BCd2KS4(110) surface (Pmn21) / ML-r2SCAN+rVV10 / ionization energy: 5.2 eV
film of Fm-3m TiN (100) on P42/mnm FeGa3 (111) / ML-r2SCAN+rVV10 with HSE06 band edges (remark: this method failed a lab check) / barrier height ΦBn: 0.3 eV
FeNiV (Pmmn) / ML-r2SCAN / incompressibility: 160 GPa
CoNiSSe (P31m) / ML-HSE06 / predicted Eg: 0.0 eV